# Surrogate-model predictions

When C20H10Cl2S2O2 (space group P-1) is calculated with ML-r²SCAN+rVV10, the shear modulus is 5.6 GPa.